Estimates from a network trained on simulations for real and hypothetical materials (not first-principles results).

At the ML-r²SCAN level, B2Se3 (boron selenide) (Cm, No. 8) shows a bulk modulus of 29.2 GPa. According to ML-r²SCAN, SrCoZn (Imma, No. 74) has a bulk modulus of 52 GPa.